Rough figures, taken from calculations and perturbed at random.

We report the approximate DFT-r2SCAN relative energy of the most stable configuration found at 4.56 Å separation (q = +3, closest pair set to zero) for a pair made of Al incorporated on the Zn sublattice and Si incorporated on the Zn sublattice in zinc oxide (ZnO) as -0.39 eV.
Result for a pair made of N incorporated on the O sublattice and Nb incorporated on the Hf sublattice in monoclinic HfO2, approximate DFT-HSE06 level, metastable (2+/+) level's depth below the conduction band minimum: 4.8 eV.
In approximate DFT-r2SCAN, the dopant energy at the interface relative to that in bulk Al0.5Ga0.5As associated with Bi in place of As at the interface of Al0.5Ga0.5As on GaAs(001) (0.78×10¹⁴ per cm²) is -0.2 eV.
With exchange and correlation described by approximate DFT-HSE06, the binding energy of the complex (> 0 is attractive) for neutral defects for a pair made of Zn incorporated on the In sublattice and an interstitial H atom in bixbyite In2O3 (Ia-3, No. 206) is about 2.9 eV.
The approximate DFT-r2SCAN value of the metastable (4+/3+) level relative to the valence band maximum for a pair made of S incorporated on the O sublattice and an interstitial H atom in monoclinic HfO2 (P21/c, No. 14) (remark: a level of S_O–H_i may be missing) is about 0.32 eV.
Our approximate HSE06 with spin–orbit coupling estimate of the valence-band offset (first layer minus the second layer) for Si0.25Ge0.75/Si0.375Ge0.625 on Ge(001) is about -0.08 eV.
Checked the approximate DFT-HSE06 metastable (7+/6+) level's depth below the conduction band minimum for a pair made of C incorporated on the O sublattice and an interstitial H atom in monoclinic ZrO2 (P21/c, No. 14) (remark: C_O–H_i(+7) may not be converged) and got about 1.72 eV.
The approximate DFT-r2SCAN number for the formation energy of a vacancy of diffusion of Ru-site Zn via Ru vacancies in Ru is 3.0 eV.
For the In0.1875Ga0.8125As0.0625Sb0.9375/InAs heterojunction, pseudomorphic on GaSb(001), the valence-band offset (first layer minus the second layer) at the approximate HSE06 with spin–orbit coupling level of theory is about 0.54 eV.
Evaluating the binding energy of the complex (> 0 is attractive) for Fermi energy at the valence band edge for a pair made of Li incorporated on the Mg sublattice and Na incorporated on the Mg sublattice in magnesium oxide (MgO) with approximate DFT-HSE06 gives 0.59 eV.
[approximate r2SCAN (VASP, relaxed)] The Φ_Bn shift for substitutional Se on Si site 2 (2 Ti and 2 Si neighbors) in layer 1 of the a-Ti0.50Si0.50/Si interface (sample 10) is -0.13 eV.
For the binding energy of the complex (> 0 is attractive) for neutral defects for the B–vacancy pair in Si, the approximate DFT-HSE06 value is about 1.08 eV.
If you need the dopant energy at the interface relative to that in bulk Al0.25Ga0.75As for the Al0.25Ga0.75As/GaAs(001) heterojunction with an interfacial Cl interstitial (1.56 × 10¹⁴ atoms per square centimeter), approximate DFT-HSE06 gives about -0.1 eV.
Turning to oxygen occupying the arsenic site at the boundary between the AlAs layer and the underlying GaAs(001) (1.56 × 10¹⁴ atoms per square centimeter) (remark: a nearly equal site gives another shift), the approximate DFT-HSE06 shift of the VBO and CBO (AlAs − GaAs) amounts to about 0.04 eV.
System: orthorhombic TlF (100) grown on orthorhombic Rh2O3 (100); functional: approximate r2SCAN+rVV10 with HSE06 band edges; conduction-band offset (film minus the substrate): -0.3 eV.
